## Ca2Ta2O7 (space group I-4m2)
ML-r²SCAN results
remark: without LO-TO splitting
highest optical phonon frequency at Γ: 891 1/cm

## Sr3EuRhO6 (space group R-3c)
ML-r²SCAN results
remark: without LO-TO splitting
highest optical phonon frequency at Γ: 565 1/cm

## RbBa4(TaO4)3 (space group P6_3)
ML-r2SCAN0 results
remark: without LO-TO splitting
highest optical phonon frequency at Γ: 879 1/cm

## CsSeO2Cl (space group P2_1/m)
ML-r²SCAN results
remark: without LO-TO splitting
highest optical phonon frequency at Γ: 865 1/cm

## Tb2CuTiO6 (space group P21/c)
ML-r2SCANh results
remark: without LO-TO splitting
highest optical phonon frequency at Γ: 699 1/cm

## NbCuAg4HgS6 (space group P-3m1)
ML-r²SCAN results
remark: without LO-TO splitting
highest optical phonon frequency at Γ: 371 1/cm

## Tl2TiCl2F4 (space group C2/m)
ML-r²SCAN results
remark: without LO-TO splitting
highest optical phonon frequency at Γ: 599 1/cm

## Ir2CoGe (space group F-43m)
ML-r²SCAN results
remark: without LO-TO splitting
highest optical phonon frequency at Γ: 223 1/cm

## Nd3ScMo2O12 (space group Imm2)
ML-r2SCAN+U results
remark: without LO-TO splitting
highest optical phonon frequency at Γ: 894 1/cm

## Cs2V2O6·H2O (space group Pbcm)
ML-r²SCAN results
remark: without LO-TO splitting
highest optical phonon frequency at Γ: 3550 1/cm

## Al4SiS8 (space group R3m)
ML-HSEsol results
remark: without LO-TO splitting
highest optical phonon frequency at Γ: 518 1/cm

## Co7Zn (space group Fm-3m)
ML-r²SCAN results
remark: without LO-TO splitting
highest optical phonon frequency at Γ: 296 1/cm

## BaAg2SnF8 (space group P2/m)
ML-r²SCAN results
remark: without LO-TO splitting
highest optical phonon frequency at Γ: 539 1/cm

## La2Pd2O7 (space group Fd-3m)
ML-HSE results
remark: without LO-TO splitting
highest optical phonon frequency at Γ: 618 1/cm

## Na5MoO4N (space group Cmc2_1)
ML-r²SCAN results
remark: without LO-TO splitting
highest optical phonon frequency at Γ: 956 1/cm

## LaGaTe2 (space group P2_1)
ML-r2SCAN+rVV10 results
remark: without LO-TO splitting
highest optical phonon frequency at Γ: 187 1/cm

## NdBa6AgO8 (space group P4/mmm)
ML-r²SCAN results
remark: without LO-TO splitting
highest optical phonon frequency at Γ: 475 1/cm

## RaScO2F (space group P4/mmm)
ML-r²SCAN results
remark: without LO-TO splitting
highest optical phonon frequency at Γ: 504 1/cm

## CsHTe2O7 (space group P-1)
ML-r²SCAN results
remark: without LO-TO splitting
highest optical phonon frequency at Γ: 2985 1/cm

## FeNi4O8 (space group R-3m)
ML-r2SCAN+U results
remark: without LO-TO splitting
highest optical phonon frequency at Γ: 637 1/cm

## Cs3Rb3Bi2As4 (space group Pm)
ML-r2SCAN+rVV10 results
remark: without LO-TO splitting
highest optical phonon frequency at Γ: 207 1/cm

## NaCN (space group Pmmn)
ML-r²SCAN results
remark: without LO-TO splitting
highest optical phonon frequency at Γ: 2234 1/cm

## V3Te (space group Pm-3n)
ML-r²SCAN results
remark: without LO-TO splitting
highest optical phonon frequency at Γ: 298 1/cm

## ZnMnSiO4 (space group Cmcm)
ML-r2SCAN+U results
remark: without LO-TO splitting
highest optical phonon frequency at Γ: 957 1/cm